Estimates from a network trained on simulations for known or invented materials (not simulated directly)

Ga₂O₃ (011̄2) (R3̄c)/Lu₂O₃ (100) (Ia3̄) stack
functional: ML-r2SCAN+rVV10 with HSE06 band edges
valence offset (film less substrate): -0.9 eV

Y₃Hf₁₂N₁₆ in R3̄m
functional: ML-r²SCAN
shear modulus: 166 GPa

barium neodymium niobate in C2/m
functional: ML-r²SCAN
remark: without LO-TO splitting
highest zone-center phonon: 788 cm-1

Ca₁₂OsV₇O₃₂ in P1
functional: ML-r²SCAN
electronic permittivity by r2SCAN: 3.9

Gd₃AsS₃ in C2/m
functional: ML-r²SCAN
remark: without LO-TO splitting
highest zone-center phonon: 302 cm-1

Lu2Sn2O7 in Fd-3m
functional: ML-r²SCAN
estimated band gap: 3.4 eV

ZnGaGeAs₃(152) in Cm
functional: ML-r2SCAN+rVV10
ionization potential: 5.2 eV

TaIr/HfSiO₄ gate stack
functional: ML-r²SCAN
remark: a learned potential made the glass
unrelaxed work of separation: 2.0 J/m²

ZrW2S8 in P213, W on Zr's site
functional: ML-HSE
remark: further charges may be stable
transition level above valence band (+1/0): 1.0 eV

V₅Co₆Ge₃As₆ in C2/m
functional: ML-GGA-PBEsol
resistivity at 300 K: 134 μΩ cm

Hf₂ZrNiRh₂Si₃ in Amm2
functional: ML-r²SCAN
estimated band gap: 0.0 eV

MoCu₂(001) in P2/m
functional: ML-RPBE
adsorption energy of H by RPBE: -0.1 eV